Estimates from a network trained on simulations for known or invented materials:

crystal; space group; case; theory; result
InEuMnF6; #163; -; ML-r2SCAN+U; separation between the lowest conduction band and the next one of the same spin 0.8 eV
Fr2CaTa6Cl18; #148; -; ML-r²SCAN; effective mass of electrons in the (001) plane 18 mₑ
cubic TiCoSb(100)/rhombohedral CdCN2(01-12) interface; -; -; ML-r2SCAN+rVV10; smallest cross-interface atomic separation 1.9 Å
KCl(110) (rock salt structure) covered by Rh(111); -; -; ML-r2SCAN+rVV10; interfacial distance 2.6 Å
In6FeCo2Pd3; #65; -; ML-r²SCAN; visible light transmittance of a 10 nm film 26 %
KZn2(BO3)I2; #155; -; ML-r²SCAN; (e_31,f²/ε)_max 0.2 GPa
CuGa2AsTe2; #36; T = 300 K; ML-r2SCAN+rVV10; polycrystalline lattice thermal conductivity (100 nm grain size) 5 W m⁻¹ K⁻¹
ErCo4PtO4F19; P-1; -; ML-r²SCAN; elastic constant C13 22 GPa
Ba2InCrTe5; R-3; -; ML-r2SCAN+rVV10 shifted to the HSE06 gap; real refractive index (589 nm) 3.3
CaPb; #63; -; ML-r²SCAN; bandwidth of hyperbolic dispersion 0.22 eV
Ca3CdAg4P18; #60; -; ML-r2SCANh; predicted energy gap including spin-orbit interaction 1.7 eV
ZnTaSiO5; #2; T = 300 K; ML-r2SCAN+U; phonon thermal diffusivity D_ph 1.1 mm²/s
KIn6As5Te2; #115; -; ML-HSE06; R (below E_g) 0.26
Rb2PaI2Cl4; #139; -; ML-r2SCAN+rVV10; predicted bandgap volume deformation potential α_V 0.5 eV
HfYPd; #107; -; ML-r²SCAN; inverse volume compressibility 94 GPa
MgTiPt2Sb2; #122; -; ML-r2SCAN shifted to the HSE06 gap; ideal PCE at 0.5 μm absorber thickness (direct transitions only) 24 %
SiHg9Ru2Rh3; #123; neutral Hg-site vacancy, in the mercury-rich limit; ML-r²SCAN; change in net magnetic moment 0.0 μ_B
Pd8Si2Te; #12; -; ML-r²SCAN; 700–1350 nm absorption cross section per volume of a sphere in water in the small-particle limit 6.0 μm²/μm³
InAl2F9; P321; -; ML-r²SCAN; energy separation between the two lowest conduction bands 3.5 eV
Cs8CeAg15Au7S17; #12; -; ML-HSE06; predicted energy gap including spin-orbit interaction 1.6 eV
CrPS; #198; -; ML-r2SCAN and PBEsol+U; position of the strongest infrared absorption band 367 cm^-1
Li2DyB5O10; P21/c; -; ML-r²SCAN; energy separation ΔE to the next valence band 0.00 eV
BaPdBiGe; #63; -; ML-r2SCAN+rVV10; imaginary part of the interband dielectric function at 3 eV 10
CrSBr; #59; -; ML-r2SCAN+U+rVV10 shifted to the HSE06 gap; refractive index in the long-wavelength limit 2.6